Estimated by a model fitted to DFT

compound; functional; remark; work of separation W_sep [J/m^2]
Ce (001)/NiSi2 (111) stack; estimated r2SCAN+rVV10; this method has passed no lab check, and failed one on pairs that react; 3.21
orthorhombic NiGe (011) on top of cubic TmAu (111); estimated r2SCAN+rVV10; -; 2.79
orthorhombic Bi2O2S (110) on top of GaSe (0001) (P-6m2); estimated r2SCAN+rVV10; -; 0.26
cubic RuAl (100) on top of hexagonal Ni3N (0001); estimated r2SCAN+rVV10; -; 4.5
C2/m Y2Si2O7(110) on Pn-3m Ag2O(110); estimated r2SCAN+rVV10; -; 1.31
cubic FeNi3 (111) on top of rhombohedral AlF3 (10-11); estimated r2SCAN+rVV10; this method failed a lab check: work of separation; 0.96
V (110)/SrF2 (110) stack; estimated r2SCAN+rVV10; this method failed a lab check: a work of adhesion's change between two substrates; 0.84
hexagonal WB2 (0001) on top of cubic Co (111); estimated r2SCAN+rVV10; -; 5.4